However they are worded, all statements below give machine-learned estimates of the named method's results, not calculations or measurements. Some random noise has been added.

Here the binding energy Eb (isolated defects minus complex) for neutral defects for the silver-nitrogen pair (Ag(i)–N(i)) in anatase TiO2 (I41/amd, no. 141) is given by estimated HSE06 as about 2.7 eV.
In estimated r2SCAN, the bulk-to-interface transfer energy (dopant energy at the best interface site minus that in the semiconductor) associated with the Cr_i defect at the plane of contact between Cd (hcp) and Ge(100) (remark: an idealized interface) is -1.56 eV.
For the pair binding energy for neutral pair from neutral constituents (energy released on pairing) of interstitial F next to interstitial N in zinc-blende InP (F-43m), estimated HSE06 yields 1.4 eV.
Evaluating the binding energy (positive if they attract) (between neutral defects) for the F(Ge)–N(Si) pair in zincblende Si0.5Ge0.5 (atomically ordered alloy) with estimated HSE06 gives 2.28 eV.
Estimated relaxed work of separation (cost per unit area of detaching the film, with the impurity on the more favourable face) for Mo(110) on Y2Si2O7(110) with Ti impurities at 7.6e14 cm⁻² where the two meet (remark: this method failed a lab check: a work of adhesion's change between two substrates) (estimated r²SCAN+rVV10): 1.93 J m⁻².
The estimated r2SCAN value of the work of separation for the Na(110)/LaAlO3(11-20) boundary decorated with 0.83 ML of O (remark: not checked against measurements) is 1.09 J m⁻².
The value we adopt for the estimated r2SCAN dopant segregation energy (best interface site relative to the semiconductor interior, negative if the interface is preferred) of an extra F atom between lattice sites at the junction of Lu3Si5 (AlB2 type with ordered vacancies) and Ge(111) (remark: an idealized interface) is -2.3 eV.
For reference, the estimated r²SCAN+rVV10 relaxed work of adhesion for the Ru(0001)/C-terminated WC(0001) interface with 1/3 ML of H (remark: this method has passed no lab check, and failed one on pairs that react) is about 4.2 J m⁻².
Based on estimated HSE06, the binding energy of the complex (isolated defects minus complex) for neutral pair from neutral constituents for the Pd interstitial paired with the vanadium interstitial in cubic yttrium(III) oxide is estimated at about 1.1 eV.
This section concerns the silicon–palladium complex (Si_As–Pd_i) in cubic boron monoarsenide (No. 216), whose binding energy (positive if they attract) (between neutral defects) in estimated HSE06 is 1.8 eV.
Based on estimated HSE06, the association energy for neutral defects (positive if bound) for the complex formed by a Se substitutional on F and a Ga substitutional on Ca (SeF–GaCa) in fluorite CaF2 is estimated at 6.1 eV.
Using estimated r2SCAN, we find that the interface segregation energy for Au at an interstitial site where Gd3Si5 (AlB2 type with ordered vacancies) meets Ge(110) (remark: an idealized interface) is -3.0 eV.
According to estimated HSE06, the binding energy Eb for neutral pair from neutral constituents (> 0 is attractive) for Br on O's site next to Pd on Ti's site in anatase TiO2 (I41/amd) equals about 4.4 eV.
The value we adopt for the estimated HSE06 pair binding energy for neutral pair from neutral constituents (energy cost of separating the pair) of interstitial Cu next to interstitial Ti in zinc-blende AlAs (F-43m) is 0.5 eV.
Result for a film of Al(001) on HfC(110) with Ti at a coverage of 0.92 ML at the interface (remark: not checked against measurements), estimated r2SCAN level, relaxed film-substrate work of separation: about 3.7 J m⁻².
For the interstitial trapping energy (energy before capture minus energy after, neutral charge states throughout) of Hf at an interstitial site bound to a vacant site bordered by one Sb in substitutional positions in germanium, estimated HSE06 yields 2.52 eV.
Estimated HSE06 puts the binding energy (> 0 is attractive) for neutral pair from neutral constituents for the S(O)–S(O) pair in θ-alumina at -1.4 eV.
Evaluating the pairing energy (isolated defects minus complex) for neutral pair from neutral constituents for a F–Hf defect pair (F(Ge)–Hf(i)) in diamond-cubic germanium with estimated HSE06 gives 2.77 eV.
